Task: estimate the ML-HSE06 result for SbOI2 in C2/m.
Answer: optical dielectric constant 7.22